# Estimates from a network trained on simulations for materials that may not exist (not first-principles results)

crystal	symmetry	system	method	remark	result
SnO2	No. 136	Ni replacing Sn (Ni_Sn)	an ML model of the study of a defect (r2SCAN, against HSE06's band edges, with one trapped carrier's self-interaction removed)	further charges may be stable	defect formation energy at mid-gap under the most favorable growth conditions 2.27 eV
NbB12	Fm-3m	(210) surface	ML-r²SCAN	-	specific surface energy 2.59 J m-2
a-Ti0.8Si0.2O2 on top of SiGe	-	-	ML-r2SCAN with hybrid band edges	a learned potential made the glass; this method failed a lab check	conduction band offset (Ti0.8Si0.2O2 relative to SiGe) 0.74 eV
Zr2Te(001) slab	No. 139	-	ML-r2SCAN+rVV10	-	work function 3.67 eV
Ca5As3H(10-10) slab	No. 193	from the bulk band edges	ML-HSE	-	ionization potential (IP) 4.16 eV
Mn2As2O7	No. 147	-	ML-r2SCAN+rVV10	-	shear modulus of elasticity 38.7 GPa
CuZn(110)/TaN-terminated Ta2N(10−11) interface	-	-	ML-r2SCAN+rVV10	this method failed a lab check	W_sep 2.37 J m-2
(La,Th)Ox-inserted amorphous SiO2/HfO2 (inserted cations: 75% La, 25% Th)	-	-	ML-r²SCAN	a learned potential made the glass; this method failed a lab check; the HfO2 is largely crystalline	shift in threshold voltage -0.577 V
β-Ga1.25Al0.75O3/β-Al1.5In0.25Ga0.25O3 heterojunction on β-Al0.25In0.25Ga1.5O3(−201)	-	-	an ML model of a dielectric-dependent hybrid+SOC	this method failed a lab check	valence-band offset (β-Al0.75Ga1.25O3 minus β-Al1.5In0.25Ga0.25O3) 0.12 eV
Rb3Mg2Br7	No. 139	-	ML-HSE	-	estimated electronic band gap 4.76 eV
K2Ag2GeSe4	No. 70	Al replacing Ge (Al_Ge)	ML-r2SCAN with HSE06 band edges	further charges may be stable	trap level Et − Ev (0/−1) 0.36 eV
ScSCl	No. 129	-	ML-r²SCAN	-	static k value 14.2